{"formula": "As2 Ca2 Mg1", "sg": "Cmc2₁, #36", "xc": "ML-r2SCAN+rVV10", "vibrational zero-point energy [meV atom⁻¹]": 32.4}
{"formula": "In2 Li3 Y2", "sg": "R3̄, #148", "xc": "ML-DFT-r2SCAN", "ratio of bulk to shear moduli (K/G)": 1.54}
{"formula": "Ac3 O24 Y13", "sg": "C2, #5", "xc": "ML-r2SCAN and HSE06", "maximum longitudinal piezoelectric strain constant [pC/N]": 1.1}
{"formula": "Br2 Fr1 I6 K1 Tl2", "sg": "P1̄, #2", "xc": "ML-r2SCAN+rVV10 shifted to the HSE06 gap", "direct contribution to the absorption coefficient at 589 nm [per μm]": 0.7}
{"formula": "CaYAu2", "sg": "P4/mmm", "xc": "ML-DFT-r2SCAN", "ρ [g/cm³]": 9.4}
{"formula": "SrIrSi", "sg": "P213", "xc": "ML-DFT-r2SCAN", "C_abs/V of a small sphere in water (700–1350 nm) [μm²/μm³]": 7.79}
{"formula": "As1 S2 Sb1 Se1", "sg": "P2₁/c, #14", "xc": "ML-DFT-r2SCAN", "phonon contribution to the Helmholtz free energy (T = 600 K) [meV atom⁻¹]": -177}
{"formula": "Au1 In1 Se2", "sg": "R3̄m, #166", "xc": "ML-r2SCAN+rVV10", "tensile modulus [GPa]": 32.4}